| crystal | space group | theory | index of refraction along c at a wavelength of 589 nm |
|---|---|---|---|
| RbCuMnSe<sub>2</sub> | I-4m2 | ML-r²SCAN shifted to the HSE06 gap | 2.47 |
| LiAl<sub>3</sub>Te<sub>5</sub> | R32 | ML-r²SCAN+rVV10 shifted to the HSE06 gap | 2.81 |
| Mg<sub>2</sub>Al<sub>2</sub>Se<sub>3</sub>S<sub>2</sub> | P-3m1 | ML-r²SCAN+rVV10 shifted to the HSE06 gap | 2.46 |
| CsRbSe | P4/nmm | ML-r²SCAN+rVV10 shifted to the HSE06 gap | 2.00 |
| Cs<sub>3</sub>TaTe<sub>2</sub>Se<sub>2</sub> | Cmm2 | ML-r²SCAN+rVV10 shifted to the HSE06 gap | 2.32 |
| La<sub>6</sub>AmO<sub>12</sub> | R-3 | ML-r²SCAN shifted to the HSE06 gap | 2.15 |
| ScAlGeO<sub>5</sub> | Pbam | ML-r²SCAN shifted to the HSE06 gap | 1.90 |
| Ba<sub>3</sub>NaFeAg<sub>3</sub>H<sub>12</sub> | R-3m | ML-r²SCAN shifted to the HSE06 gap | 2.26 |
| BeCu<sub>2</sub>SiS<sub>4</sub> | I222 | ML-r²SCAN shifted to the HSE06 gap | 2.57 |
| SrLa<sub>2</sub>Ga<sub>2</sub>O<sub>7</sub> | Ama2 | ML-r²SCAN shifted to the HSE06 gap | 2.00 |
| Cs<sub>2</sub>PdCuF<sub>6</sub> | I4/mmm | ML-r²SCAN shifted to the HSE06 gap | 1.77 |
| Li2FeV(PO4)2(OH)2 | P-1 | ML-r²SCAN+U shifted to the HSE06 gap | 1.81 |